Approximate values from a learned model

As on Al's site in Ca3Al2As4 in C2/c was studied in ML-r²SCAN+rVV10 with HSE06 band edges (remark: further charges may be stable), where its transition level above valence band (0/-1) equals 1.15 eV.
Within ML-r2SCAN, monoclinic cesium scandium molybdate in C2/c, No. 15 is found to have an electronic permittivity by r2SCAN of 3.32.
Within ML-r2SCAN, amorphous Fe69Zr13B18 (remark: a learned potential made the glass) is found to have a density of 7.22 g/cm³.
Within an ML model of the study of a defect (r²SCAN+rVV10, against HSE06's band edges), Ni_V in orthorhombic vanadium pentoxide in Pnma, No. 62 (remark: further charges may be stable) is found to have a defect's formation energy in mid-gap, under the growth that favours it of 3.26 eV.